| compound | symmetry | theory | double refraction for 589 nm light |
|---|---|---|---|
| AlPSe4 | No. 15 | ML-r2SCAN+rVV10 shifted to the HSE06 gap | 0.3 |
| magnesium sulfate | No. 82 | ML-r2SCAN shifted to the HSE06 gap | 0.004 |
| ScCr2MoO6 | C2/c | ML-r2SCAN+U shifted to the HSE06 gap | 0.11 |
| NaAl2O2N | No. 45 | ML-r2SCAN shifted to the HSE06 gap | 0.03 |
| NH4Zn4(NH3)(SbO4)3 | No. 2 | ML-r2SCAN shifted to the HSE06 gap | 0.03 |
| AcCdGeCl | R-3m | ML-r2SCAN+rVV10 shifted to the HSE06 gap | 0.6 |
| K3SbAs2O6 | No. 164 | ML-r2SCAN shifted to the HSE06 gap | 0.11 |
| Li4ZnAs2 | R-3m | ML-r2SCAN shifted to the HSE06 gap | 0.7 |
| CsLaSnBr6 | No. 163 | ML-r2SCAN+rVV10 shifted to the HSE06 gap | 0.06 |
| CdSb2F12 | P3 | ML-r2SCAN+rVV10 shifted to the HSE06 gap | 0.006 |
| Sr2ScNpS6 | P21/c | ML-r2SCAN+rVV10 shifted to the HSE06 gap | 0.16 |
| TlNpTaO6 | No. 74 | ML-r2SCAN shifted to the HSE06 gap | 0.03 |
| C24H24CuI6O8S2 | No. 2 | ML-r2SCAN+rVV10 shifted to the HSE06 gap | 0.4 |
| BaNdGaO4 | P212121 | ML-r2SCAN shifted to the HSE06 gap | 0.03 |
| BaNa2Cr3As2P4O21 | P21/c | ML-r2SCAN+U shifted to the HSE06 gap | 0.03 |
| K2Cu2US4 | No. 12 | ML-r2SCAN shifted to the HSE06 gap | 0.6 |
| Rb4OsO4 | I4/m | ML-r2SCAN shifted to the HSE06 gap | 0.25 |
| TlGdCu2F8 | No. 63 | ML-r2SCAN shifted to the HSE06 gap | 0.06 |
| SrMgCdP2 | No. 36 | ML-r2SCAN+rVV10 shifted to the HSE06 gap | 0.09 |
| Ra3As2S8 | No. 164 | ML-r2SCAN+rVV10 shifted to the HSE06 gap | 0.05 |
| CaMg(TeO3)2 | No. 15 | ML-r2SCAN shifted to the HSE06 gap | 0.15 |
| BiSbS3 | No. 12 | ML-r2SCAN+rVV10 shifted to the HSE06 gap | 1.0 |
| AgCoPO4 | No. 2 | ML-r2SCAN+U shifted to the HSE06 gap | 0.03 |
| In14FeH12N3O7 | No. 2 | ML-r2SCAN+rVV10 shifted to the HSE06 gap | 0.3 |
| YBiPtO5 | No. 61 | ML-r2SCAN shifted to the HSE06 gap+SOC | 0.10 |
| Ba2CdGa6O12 | No. 148 | ML-r2SCAN shifted to the HSE06 gap | 0.019 |
| SrLa2ZrO6 | R3 | ML-r2SCAN shifted to the HSE06 gap | 0.06 |
| BiGaO3 | Cmc21 | ML-r2SCAN shifted to the HSE06 gap+SOC | 0.12 |
| MnP2Se3S3 | No. 12 | ML-r2SCAN+rVV10 shifted to the HSE06 gap | 0.7 |
| LuNbO4 | P21/c | ML-r2SCAN shifted to the HSE06 gap | 0.11 |
| Tl2O2(CN2) | P-3m1 | ML-r2SCAN shifted to the HSE06 gap | 0.4 |
| Mn2Zn5Cu3O9 | No. 136 | ML-r2SCAN shifted to the HSE06 gap | 0.09 |